Estimates, from a fitted model

# ML-estimated Debye temperature [K]; ML-estimated bulk modulus [gigapascals]; ML-estimated Young modulus [gigapascals]; ML-estimated room-temperature thermal conductivity [W/(m K)]; ML-estimated heat of formation [eV/atom]
Fe4LaCe (Fd-3m, #227) = 220 80 75 8.1 -0.07
Yb0.9Y0.1 = 120 18 26.1 1.31 -0.06
HoHf = 200 62 87 16.8 -0.09
Ca3.4Er0.6Bi3 = 190 42 58 1.03 -1.0
NaSr4Bi2 = 170 27 38.9 0.68 -0.76
Sr0.16Ce1.84Zn17 = 330 80 136 21.2 -0.25
LaNi2Sb2 = 270 90 112 15.8 -0.74
RbSe = 150 16 19.3 0.84 -1.1
VPbS2 = 200 65 67 4.14 -0.9
TiSiSe = 430 74 156 17.5 -1.0
Pb0.3Sn0.7Se0.2Te0.8 = 190 43 61 1.14 -0.34
MnGaCu2 = 300 110 114 47.5 -0.12
As2Ba2Co2CuSe2 = 250 60 84 4.36 -0.9
PAu4Sb12 = 190 60 65 1.08 -0.01
Ni0.83Co0.17S2 = 430 90 134 4.26 -0.43
Mg4Cr2Ga2C3O16 = 590 130 157 2.71 -2.3